Estimates for ideal, clean interfaces

Formula, Method, Remark, Work of separation [J/m²]
P42/nmc HgI2(001) on Ia-3 Sc2O3(100), ML-predicted r2SCAN+rVV10, -, 0.8
hexagonal TaB2 (0001)/orthorhombic KO (111) junction, ML-predicted r2SCAN+rVV10, this method failed a lab check: work of separation, 0.8
orthorhombic Ni2Ge (100)/rhombohedral PdCoO2 (0001) junction, ML-predicted r2SCAN+rVV10, -, 4.2
cubic Al (111)/cubic HfW2 (100) junction, ML-predicted r2SCAN+rVV10, -, 4.7
hexagonal YSi2 (11-20)/trigonal CaMg2N2 (0001) junction, ML-predicted r2SCAN+rVV10, this method failed a lab check: work of separation, 0.9
tetragonal TaNi2 (112)/trigonal IrGe4 (10-11) junction, ML-predicted r2SCAN+rVV10, -, 4
Pnma Ir3Si4(100) on P-3m1 TiS2(0001), ML-predicted r2SCAN+rVV10, this method failed a lab check: work of separation, 1.2
cubic VRh3 (100)/tetragonal TaRu (101) junction, ML-predicted r2SCAN+rVV10, -, 5.1
tetragonal MoO2 (001)/tetragonal BaNb7O9 (001) junction, ML-predicted r2SCAN+rVV10, -, 1.5
P-3m1 Pr2O3(0001) on Cmcm MgTi2O5(001), ML-predicted r2SCAN+rVV10, -, 1.5
P6222 TaGe2(10-11) on Pca21 ZrO2(100), ML-predicted r2SCAN+rVV10, this method failed a lab check: work of separation, 1.3
Zr (0001) on Ti-terminated PbTiO3 (100), ML-predicted r2SCAN+rVV10, this method failed a lab check: a work of adhesion's change between two substrates, 3.2
cubic Ti3InN (100)/trigonal MgI2 (0001) junction, ML-predicted r2SCAN+rVV10, this method failed a lab check: work of separation, 0.3
hexagonal NbB2 (10-11)/cubic Ti3InN (100) junction, ML-predicted r2SCAN+rVV10, -, 3.7
tetragonal Zr3Te (101)/orthorhombic ScSi (010) junction, ML-predicted r2SCAN+rVV10, -, 2
Ca (001) on Ni2B (101), ML-predicted r2SCAN+rVV10, "this method has passed no lab check, and failed one on pairs that react", 2.8